Rough figures, taken from calculations and perturbed at random

HfO2 in Pca21, Zr at a site normally held by Hf with C substituting for O as its nearest neighbour by approximate HSE06 => reaction energy gain for C_O(-2) + Zr_Hf(0) → C_O–Zr_Hf(-2) 0.25 eV
wurtzite GaN, single Ca atom replacing Ga in the first coordination shell of the Sc_Ga substitutional defect by approximate HSE06 => binding energy when E_F lies at the valence band's top 0.54 eV
c-Si, 1NN complex of As substituting for Si with one Se atom in place of a host Si atom by approximate HSE06 => fixed-charge binding energy (q = +1) 0.69 eV
bulk 2H-MoS2, Mo vacancy as a nearest neighbour of the F-on-S substitution by approximate HSE06 => energy released by the reaction F_S(0) + v_Mo(-2) → F_S–v_Mo(-2) 2.2 eV
4H-SiC in P63mc, substitutional Mg on the Si sublattice beside substitutional Be on the Si sublattice by approximate HSE06 => neutral binding energy 0.67 eV
monoclinic Ga2O3, Al on Ga's site next to Fe on Ga's site by approximate HSE06 => pair binding energy at total charge +1 -0.06 eV
HfZrO4 in Pc, first-neighbour pair formed by one Si atom in place of a host Hf atom and substitutional Ga on the Hf site, an ordered alloy by approximate HSE06 (remark: some electrons of Ga_Hf–Si_Hf(-3) may be the host's own; some electrons of Si_Hf(-2) may be the host's own) => binding energy (positive if they attract) (Ga_Hf(-1) + Si_Hf(-2) → Ga_Hf–Si_Hf(-3)) 0.31 eV
wurtzite AlN, single Zr atom replacing Al with Zr occupying one Al site as its nearest neighbour by approximate HSE06 => binding energy (attraction positive) for Zr_Al(0) + Zr_Al(+1) → Zr_Al–Zr_Al(+1) 0.74 eV